cubic MgPd(100)/hexagonal WS<sub>2</sub>(0001) interface by ML-r2SCAN+rVV10 with HSE06 band edges (remark: this method failed a lab check) => n-SBH 0.59 eV
cubic AuZn(100)/tetragonal SnO<sub>2</sub>(110) interface by ML-r2SCAN+rVV10 with HSE06 band edges (remark: this method failed a lab check) => n-SBH -0.31 eV
hexagonal WC(10-10)/cubic CdF<sub>2</sub>(111) interface by ML-r2SCAN+rVV10 with HSE06 band edges (remark: this method failed a lab check) => n-SBH 1.16 eV
hexagonal NbN(10-10)/zinc-blende ScP(110) interface by ML-r2SCAN+rVV10 with HSE06 band edges (remark: this method failed a lab check) => n-SBH 1.07 eV
tetragonal ZrSiS(001)/M'-GdTaO<sub>4</sub>(001) interface by ML-r2SCAN+rVV10 with HSE06 band edges (remark: this method failed a lab check; 4f levels left out) => n-SBH 1.42 eV
cubic LaPb<sub>3</sub>(110)/monoclinic Sb<sub>2</sub>AsS<sub>2</sub>(20-1) interface by ML-r2SCAN+rVV10 with HSE06 band edges (remark: this method failed a lab check) => n-SBH 0.14 eV
P6222 NbGe2(10-10) on I4/mmm Sr3Ti2O7(001) by ML-r2SCAN+rVV10 with HSE06 band edges (remark: this method failed a lab check) => n-SBH 0.10 eV
rhombohedral Ti<sub>5</sub>Al<sub>2</sub>C<sub>3</sub>(0001)/hexagonal MgTe(11-20) interface by ML-r2SCAN+rVV10 with HSE06 band edges (remark: this method failed a lab check) => n-SBH 0.68 eV
hcp Lu(10-10)/zinc-blende AlSb(100) interface by ML-r2SCAN+rVV10 with HSE06 band edges (remark: this method failed a lab check) => n-SBH 0.85 eV
orthorhombic Cu<sub>2</sub>SnTe<sub>3</sub>(101)/tetragonal TeO<sub>2</sub>(101) interface by ML-r2SCAN+rVV10 with HSE06 band edges (remark: this method failed a lab check) => n-SBH 1.39 eV
Fm-3m ZrN(100) on P63/mmc K3Sb(0001) by ML-r2SCAN+rVV10 with HSE06 band edges (remark: this method failed a lab check) => n-SBH -0.28 eV
Pm-3m TmTl(110) on P63/mmc MoSe2(0001) by ML-r2SCAN+rVV10 with HSE06 band edges (remark: this method failed a lab check; 4f levels left out) => n-SBH 0.43 eV
monoclinic NbSb<sub>2</sub>(001)/orthorhombic SrCaGe(001) interface by ML-r2SCAN+rVV10 with HSE06 band edges (remark: this method failed a lab check) => n-SBH 0.55 eV
orthorhombic Cu<sub>2</sub>SnTe<sub>3</sub>(010)/orthorhombic CaBr<sub>2</sub>(100) interface by ML-r2SCAN+rVV10 with HSE06 band edges (remark: this method failed a lab check) => n-SBH 2.83 eV
tetragonal HfSiS(001)/tetragonal CdAs<sub>2</sub>(100) interface by ML-r2SCAN+rVV10 with HSE06 band edges (remark: this method failed a lab check) => n-SBH 0.58 eV
cubic TiN(100)/cuprite Cu<sub>2</sub>O(110) interface by ML-r2SCAN+rVV10 with HSE06 band edges (remark: this method failed a lab check) => n-SBH 0.52 eV
I4/mmm WSi2(001) on P63mc InN(10-10) by ML-r2SCAN+rVV10 with HSE06 band edges (remark: this method failed a lab check) => n-SBH -0.81 eV
Fm-3m Ag(111) on P-4m2 Ga2AsP(100) [zincblende (110)] by ML-r2SCAN+rVV10 with HSE06 band edges (remark: this method failed a lab check) => n-SBH 1.15 eV
P-6m2 NbN(10-11) on I-42d CuBSe2(110) by ML-r2SCAN+rVV10 with HSE06 band edges (remark: this method failed a lab check) => n-SBH 1.44 eV
monoclinic Ni<sub>3</sub>Sn<sub>4</sub>(100)/monoclinic SrGa<sub>4</sub>O<sub>7</sub>(001) interface by ML-r2SCAN+rVV10 with HSE06 band edges (remark: this method failed a lab check) => n-SBH 1.15 eV
cubic TiN(100)/PbFCl-type BaHBr(001) interface by ML-r2SCAN+rVV10 with HSE06 band edges (remark: this method failed a lab check) => n-SBH 0.60 eV
hexagonal TaSi<sub>2</sub>(10-10)/tetragonal Ba<sub>3</sub>TiS<sub>5</sub>(001) interface, lattice match 2 by ML-r2SCAN+rVV10 with HSE06 band edges (remark: this method failed a lab check) => n-SBH 0.52 eV
cubic TmMg(111)/cubic KTaO<sub>3</sub>(110) interface by ML-r2SCAN+rVV10 with HSE06 band edges (remark: this method failed a lab check; 4f levels left out) => n-SBH -0.23 eV
hexagonal BaAg<sub>5</sub>(10-10)/tetragonal CuBSe<sub>2</sub>(101) interface by ML-r2SCAN+rVV10 with HSE06 band edges (remark: this method failed a lab check) => n-SBH 1.44 eV